Machine-learning estimates, not calculations

Crystal  Space group  System  Theory  Remark  Result
4H-SiC  -  first-neighbour pair formed by one Cu atom in place of a host Si atom and Li at an interstitial site  surrogate HSE06  shallow levels aren't counted  energy of the -1/-2 transition below the conduction band bottom 1.29 eV
zinc-blende GaAs  -  Sn on Ga's site next to interstitial Be  estimated HSE06  shallow levels aren't counted  +3/+1 thermodynamic level below the CBM 0.78 eV
hexagonal La2O3  P-3m1  single Mn interstitial directly beside the Mo_La substitutional defect  ML-predicted HSE06  shallow levels aren't counted  +5/+4 level below the conduction band minimum 3.55 eV